Task: estimate the ML-HSE06 result for CrSnSbO$_{6}$ (P4$_{2}$nm).
Answer: normal-incidence reflectivity from ε$_{∞}$ 0.117

Q: What does ML-r2SCAN+rVV10 with HSE06 band edges give for N substituting for O in Ag$_{3}$TaO$_{4}$ (P-43m) (in the growth that favours it most) (remark: further charges may be stable)?
A: The defect formation energy at the valence band maximum (q = -1) is 5.16 eV.

Q: What does ML-r²SCAN give for Y$_{4}$Sb$_{3}$Se (I4/mmm)?
A: The magnetic moment is 0.000 μB per atom.

Task: estimate the ML-r2SCAN+rVV10 result for amorphous La51Ba30Hf19 oxynitride with 20% N (remark: a learned potential made the glass).
Answer: average bond distance 2.485 Å

Task: estimate the ML-r2SCAN shifted to the HSE06 gap result for AuCe4I3N4 (Amm2).
Answer: index of refraction at 589 nm 3.33

Task: estimate the ML-r²SCAN result for Sr$_{4}$Pb$_{3}$ (I-43d).
Answer: elastic modulus 36.5 GPa

Q: What does ML-r2SCAN+rVV10 give for the Mo (110)/YVO$_{4}$ (110) interface (remark: this method failed a lab check)?
A: The work of adhesion (limited to the metal's work of cohesion) is 1.64 J m-2.

Q: What does ML-r2SCAN+U give for ZnNi$_{2}$O$_{3}$ (Immm)?
A: The zero-point energy is 57.3 meV atom⁻¹.

Task: estimate the ML-r²SCAN result for TaNbFeOsSb$_{2}$ (Pmm2).
Answer: elastic modulus 232 GPa

Task: estimate the ML-r²SCAN result for Ba$_{12}$Ga$_{4}$RhN$_{10}$ (P-43m).
Answer: ω$_{max}$ 623 cm-1

Q: What does ML-r2SCAN+rVV10 give for K2AgAuBr6 (I4/mmm)?
A: The estimated minimum direct band gap is 0.44 eV.

Q: What does ML-r2SCAN+rVV10 and r2SCAN give for Sr$_{2}$Cd$_{2}$Sn$_{2}$SbAs$_{7}$ (P1)?
A: The mean energy of the longitudinal polar phonons is 17.9 meV.